Formula & Space group & Theory & Maximum ω$_{LO}$(Γ) [cm^-1] \\
\hline
CaHgZn2S4 & I-42m & ML-DFT-r2SCAN & 345 \\
BaO$_{4}$RaTh & P1 & ML-DFT-r2SCAN & 573 \\
Ca$_{2}$Cu$_{3}$O$_{5}$ & Cmmm & ML-DFT-r2SCAN & 664 \\
MgS$_{3}$Th & Pnma & ML-DFT-r2SCAN & 378 \\